A fitted model's guesses for real and hypothetical materials

compound & symmetry & system & theory & remark & result \\
\hline
NaLi11P4 & Pm-3m & - & ML-r2SCAN+rVV10, quasi-harmonic to first order & - & direction-averaged linear expansion coefficient αL(300 K) computed with the r2SCAN functional 32.0 10⁻⁶/K \\
orthorhombic PdLi2O2 & Immm, #71 & N_O center, at the allowed chemical potentials that minimize its formation energy & ML-r2SCAN with HSE06 band edges & further charges may be stable & formation energy (EF = Eg/2) 2.90 eV \\
cubic Ir7Mn & Im-3m, #229 & - & ML-DFT-PBEsol & - & intrinsic resistivity at 300 K 10.2 μΩ cm \\
a-Si-Se (47 at.% Se, balance Si) & - & - & ML-r2SCAN with HSE06's shift & a learned potential made the glass; this method failed a lab check & estimated Tauc bandgap Eg 1.91 eV \\